Approximate values from a learned model for materials that may not exist (not first-principles results):

amorphous Ta70Ni30 by ML-DFT (r2SCAN) (remark: a learned potential made the glass) => formation energy 0.02 eV/atom
a-Zn8Sb52Te16Se24 (at.%) by ML-r2SCAN+rVV10 (remark: a learned potential made the glass) => formation energy -0.08 eV/atom